Q: What does ML-r2SCAN give for tetragonal W4PtGa3 (space group P-4m2, no. 115)?
A: The atomisation energy per atom is 5.79 eV/atom.

Task: estimate the ML-r2SCAN result for triclinic Cu10Hg3Cd2Ge5S20 (space group P-1, no. 2).
Answer: atomisation energy per atom 3.39 eV/atom

Q: What does ML-r2SCAN give for monoclinic BaCaV2O7 (space group C2/c, no. 15)?
A: The atomisation energy per atom is 6.04 eV/atom.

Q: What does ML-r2SCAN give for cubic Ca3ZnS4 (space group P-43m, no. 215)?
A: The atomisation energy per atom is 4.23 eV/atom.

Task: estimate the ML-r2SCAN result for Nb18Co15NiRu2 (space group P422).
Answer: atomisation energy per atom 5.82 eV/atom

Task: estimate the ML-r2SCAN result for trigonal BaGd3BeAu3 (space group P3221, no. 154).
Answer: atomisation energy per atom 4.15 eV/atom

Q: What does ML-r2SCAN give for triclinic ZnAl2Te2S2 (space group P1, no. 1)?
A: The atomisation energy per atom is 3.57 eV/atom.

Task: estimate the ML-r²SCAN+rVV10 result for triclinic C15H13FI4O2 (space group P-1, no. 2).
Answer: atomisation energy per atom 4.69 eV/atom

Task: estimate the ML-r2SCAN result for cubic SiCo4Se4S4 (space group F-43m, no. 216).
Answer: atomisation energy per atom 3.98 eV/atom

Task: estimate the ML-r2SCAN result for tetragonal NaV3Zn3Au3 (space group P4/mmm, no. 123).
Answer: atomisation energy per atom 3.17 eV/atom

Task: estimate the ML-r2SCAN result for triclinic KTi2Po2 (space group P1, no. 1).
Answer: atomisation energy per atom 3.47 eV/atom

Q: What does ML-r²SCAN+rVV10 give for Ga36RhTe17S18 (space group P3m1)?
A: The atomisation energy per atom is 3.47 eV/atom.

Task: estimate the ML-r2SCAN result for tetragonal Sr5Te4Se (space group I4/mmm, no. 139).
Answer: atomisation energy per atom 4.15 eV/atom

Q: What does ML-r2SCAN give for monoclinic W4Co4B3C (space group Pm, no. 6)?
A: The atomisation energy per atom is 6.68 eV/atom.

Task: estimate the ML-r2SCAN result for tetragonal SiGeBi9Sb9 (space group P4mm, no. 99).
Answer: atomisation energy per atom 2.57 eV/atom

Task: estimate the ML-r2SCAN result for Ca4MgNb (space group P4/mmm).
Answer: atomisation energy per atom 2.63 eV/atom

Q: What does ML-r2SCAN give for monoclinic Zr3AuGa3 (space group C2/m, no. 12)?
A: The atomisation energy per atom is 4.82 eV/atom.

Task: estimate the ML-r2SCAN result for tetragonal Y5ZnS4 (space group I4/m, no. 87).
Answer: atomisation energy per atom 5.28 eV/atom

Q: What does ML-r2SCAN give for tetragonal AgNi2AlO4 (space group I-42m, no. 121)?
A: The atomisation energy per atom is 4.87 eV/atom.

Q: What does ML-r2SCAN give for orthorhombic Y2HfFe2Cu6Pd6 (space group Immm, no. 71)?
A: The atomisation energy per atom is 4.64 eV/atom.

Task: estimate the ML-r2SCAN result for monoclinic ZrTi3Rh6 (space group P21/m, no. 11).
Answer: atomisation energy per atom 6.06 eV/atom

Task: estimate the ML-r2SCAN result for monoclinic V2Co3 (space group C2/m, no. 12).
Answer: atomisation energy per atom 4.75 eV/atom

Q: What does ML-r2SCAN give for triclinic Ca6Pb3PtO12 (space group P-1, no. 2)?
A: The atomisation energy per atom is 4.99 eV/atom.

Q: What does ML-r²SCAN+rVV10 give for tetragonal Ga2Se5 (space group I4/m, no. 87)?
A: The atomisation energy per atom is 3.26 eV/atom.